# Approximate values from a learned model (not first-principles results)

rhombohedral SrDy₆O₄(VO₄)₄ [R3m], at 300 K / ML-r²SCAN / lattice part of the thermal conductivity along c 1.91 W/(m K)
triclinic NaFeCu₂As₂F₁₈ [P1̄] / ML-r²SCAN+U / CB1–CB2 separation within the CBM spin channel 0.23 eV